| crystal | space group | functional | remark | result |
|---|---|---|---|---|
| In31IrSb32 | #215 | ML-r2SCAN+rVV10 | - | formation energy per atom -0.16 eV atom⁻¹ |
| Mg15MnAlCuSi2 | Fmmm | ML-r²SCAN | - | G 29.3 GPa |
| Al6Ac4O15 | #8 | ML-r²SCAN | - | ε(0) 17.4 |
| melt-quenched amorphous silicon titanium scandium oxynitride (Ti/(Si+Ti+Sc) = 0.44, Sc/(Si+Ti+Sc) = 0.07, N/(N+O) = 0.1) | - | ML-r²SCAN | a learned potential made the glass | formation energy per atom -2.78 eV atom⁻¹ |